Properties predicted by machine learning for real and hypothetical materials (not calculations).

monoclinic SrCu$_2$Sn$_2$Bi$_4$ (P2$_1$/m); ML-HSE; predicted bandgap: 0.00 eV
InVO4 (Cmcm), In migration by the vacancy mechanism, charge: 3, path: the easiest; ML-HSE06 on a learned potential's paths; barrier height for migration: 1.95 eV